* Zr<sub>10</sub>Fe<sub>4</sub>B<sub>9</sub>O<sub>2</sub> (space group No. 146): ML-r2SCAN meta-GGA largest principal plasma frequency 1.61 eV
* BiSb (space group No. 194): ML-r2SCAN meta-GGA largest principal plasma frequency 2.30 eV
* MnRu<sub>6</sub>Ge<sub>6</sub> (space group No. 191): ML-r2SCAN meta-GGA largest principal plasma frequency 4.97 eV
* ScNb<sub>3</sub>Ni<sub>4</sub> (space group No. 47): ML-r2SCAN meta-GGA largest principal plasma frequency 5.25 eV
* SrPd<sub>3</sub>Au<sub>2</sub> (space group No. 191): ML-r2SCAN meta-GGA largest principal plasma frequency 5.01 eV
* Ca<sub>2</sub>YbCr<sub>2</sub>Tc<sub>2</sub>P<sub>2</sub>Ir<sub>4</sub> (space group No. 10): ML-r2SCAN meta-GGA largest principal plasma frequency 2.44 eV
* TiNbAl<sub>8</sub>Cr<sub>8</sub>Au<sub>6</sub> (space group No. 123): ML-r2SCAN meta-GGA largest principal plasma frequency 3.19 eV
* Ca2Y3Hf30In5 (space group P2/m): ML-r2SCAN meta-GGA largest principal plasma frequency 2.33 eV
* La<sub>20</sub>TeAs<sub>6</sub>Ir<sub>4</sub> (space group No. 10): ML-r2SCAN+rVV10 largest principal plasma frequency 1.75 eV
* CaMn<sub>2</sub>AlGa (space group No. 139): ML-r2SCAN meta-GGA largest principal plasma frequency 3.20 eV
* ordered ZnGa<sub>0.25</sub>Al<sub>1.75</sub> (space group No. 164): ML-r2SCAN meta-GGA largest principal plasma frequency 10.04 eV
* Sr3Ir2O7 (space group I4/mmm): ML-r2SCAN meta-GGA largest principal plasma frequency 3.48 eV